Estimates, from a fitted model

# ML-estimated Youngs modulus [GPa]; ML-estimated volume modulus [GPa]; ML-estimated volume per atom [Å³]; ML-estimated formation energy [eV/atom]
CuGa₄Se₅: 69 57 23 -0.70
GeNTi₂: 243 194 12.8 -1.26
O₁₃V₄Y₂: 90 74 13.8 -2.86
BIr: 233 281 10.3 -0.23
Ba₀.₉₂Ni₄Sb₅.₃₈Sn₆.₆₂: 110 84 23 -0.32
Ga₂O₇Sm₂Sr [I4/mmm]: 213 159 12.4 -3.10
SSb2: 48.1 38.7 27 -0.18
Ru₀.₀₈Mn₀.₉₂Sn₀.₁₆₆₇Ge₀.₁₆₆₇C₀.₃₃₃₃: 185 127 12.6 -0.13